Output of a DFT surrogate for materials that may not exist (not simulated directly)

When a Tm-on-Ba substitution (Tm_Ba) in BaSi₇N₁₀ (Pc) (at the allowed chemical potentials that minimize its formation energy) is calculated with ML-r²SCAN with HSE06 band edges (remark: further charges may be stable), the formation energy with Fermi level in mid gap is 2.10 eV.